1. trigonal Rh3Fe2Nb (P-3m1): ML-r²SCAN worst-axis ρ0λ 23.8 ×10⁻¹⁶ Ω m²
2. triclinic MoFe2LuLi2F10 (P1): ML-r2SCAN+U dE_g/dP -3 meV/GPa
3. rhombohedral Cu9Mg2Nd (R-3m): ML-r²SCAN Poisson ratio (ν) 0.325
4. monoclinic Ni8Si2Sb (C2/m): ML-r²SCAN lightness (L*) 77.9
5. SrCaBe2(BO3)2F2 (P-3), at 300 K: ML-r²SCAN phonon frequency at which cumulative κ_lat reaches 90% of the total 431 cm⁻¹
6. Ti5In2Ga2 (P-3m1): ML-r²SCAN imaginary dielectric function ε2 (interband only) at 0.75 eV 38.7
7. monoclinic GdK2P2S7 (C2): ML-r2SCAN and r2SCAN+rVV10 ε_ion 4.10
8. hexagonal MoLuGe (P-62m): ML-r²SCAN √⟨v_F²⟩ 2.82 ×10⁵ m/s
9. orthorhombic Cd2V2O7 (Pmn2_1): ML-r²SCAN estimated volume deformation potential of the minimum direct band gap 0.06 eV
10. Sc2Re3Os (P63/mmc): ML-r²SCAN imaginary dielectric function ε2 (interband only) at 5 eV 11.4
11. tetragonal Ga3Ir4Sr2Ge (P-4m2): ML-r²SCAN density 10.7 g/cm³
12. SrZr(PO4)2 (P-3): ML-r²SCAN bulk modulus 34 GPa